Estimates, from a fitted model

For each compound: ML-estimated band gap [eV]; ML-estimated enthalpy of formation ΔH_f [eV/atom]; ML-estimated static dielectric constant
MnAlF₄ (manganese aluminum fluoride): 6.64 -3.36 6.6
BeIn₄P₄Se: 1.64 -0.43 12.1
InSnSbSe: 0.27 -0.30 21.4
KSmSiSe₄: 2.60 -1.43 11.2
Eu2.98In0.02Ga5O12 (Ia-3d): 3.13 -2.75 13.4
Bi₁.₉₈Y₀.₀₂O₃ (bismuth yttrium oxide): 2.95 -1.24 40.8
RbKSe (rubidium potassium selenide): 2.47 -1.32 6.4
ordered Mg₀.₂Zn₀.₈Te₀.₈Se₀.₂: 2.36 -0.74 9.6
Ba₂GdTaO₀.₃S₅.₇: 1.88 -2.06 33.7
ordered Ba₀.₅Ca₀.₅F₂: 10.63 -4.23 8.6
OPb₂Se: 0.76 -0.80 130
F₄H₆S₃Zr: 3.83 -1.46 7.1
Ag0.22Cu1.78S4SiZn: 3.02 -0.71 8.4
K3AlN2: 1.84 -0.50 11.4
Y₄AlSbS₉: 2.14 -1.83 17.6
Ga₀.₈₃₂In₀.₁₆₈P₀.₁Sb₀.₉: 0.64 -0.22 16.2